SiH4 (10-1) (C2/c, No. 15) by ML-r²SCAN+rVV10 → VBM depth below vacuum 7.9 eV
glassy iron-boron-phosphorus (46 at.% Fe, 26 at.% B and 28 at.% P) by ML-r²SCAN (remark: a learned potential made the glass) → ΔE_f 0.0 eV/atom